Machine-learning estimates, not calculations

Q: What does surrogate r²SCAN+rVV10 give for I-42d ZnSnAs2(110) on Pm-3m Ca3BiN(110)?
A: The work of separation is 0.99 J/m².

Task: estimate the surrogate r²SCAN+rVV10 result for Mg(0001) on top of Ta(110).
Answer: work of separation 2.8 J/m²

Task: estimate the surrogate r²SCAN+rVV10 result for body-centered cubic W(110) on top of Ta3N5(001) (remark: this method failed a lab check: work of separation).
Answer: work of separation 3.45 J/m²

Q: What does surrogate r²SCAN+rVV10 give for KMgF3(100) on top of Pr2O2S(01-11)?
A: The work of separation is 0.86 J/m².

Q: What does surrogate r²SCAN+rVV10 give for Fm-3m Al(111) on F-43m BN(111)A (remark: this method failed a lab check: work of separation)?
A: The work of separation is 3.4 J/m².

Q: What does surrogate r²SCAN+rVV10 give for Y2BiO2(001) on top of CdF2(110) (remark: this method failed a lab check: work of separation)?
A: The work of separation is 2.58 J/m².

Task: estimate the surrogate r²SCAN+rVV10 result for PdGe(011) on top of Ti2GaN(0001).
Answer: work of separation 3.64 J/m²

Q: What does surrogate r²SCAN+rVV10 give for RbSmS2(11-20) on top of BaTiF6(01-12)?
A: The work of separation is 0.61 J/m².

Task: estimate the surrogate r²SCAN+rVV10 result for I4/mcm CoSn2(101) on Pnma YAlO3(100) (remark: this method failed a lab check: work of separation).
Answer: work of separation 0.77 J/m²

Q: What does surrogate r²SCAN+rVV10 give for I4/mmm WSi2(110) on F-43m SiC(110) (remark: this method failed a lab check: work of separation)?
A: The work of separation is 3.02 J/m².

Task: estimate the surrogate r²SCAN+rVV10 result for Sc(0001) bonded to Mo-terminated rhombohedral MoB2-structured MoB2(0001) (remark: this method has passed no lab check, and failed one on pairs that react).
Answer: work of separation 3.68 J/m²

Q: What does surrogate r²SCAN+rVV10 give for cubic TaN(100) on top of rhombohedral MoS2(0001) (remark: this method failed a lab check: work of separation)?
A: The work of separation is 1.09 J/m².

Q: What does surrogate r²SCAN+rVV10 give for hexagonal MoTe2(0001) on top of TiS3(10-1)?
A: The work of separation is 0.33 J/m².

Q: What does surrogate r²SCAN+rVV10 give for Ti2C(110) on top of WC(10-10)?
A: The work of separation is 4.3 J/m².

Task: estimate the surrogate r²SCAN+rVV10 result for Y2C3(110) on top of V3B2(201).
Answer: work of separation 3.02 J/m²

Q: What does surrogate r²SCAN+rVV10 give for YNi2(110) on top of Pt2Si(112)?
A: The work of separation is 3.77 J/m².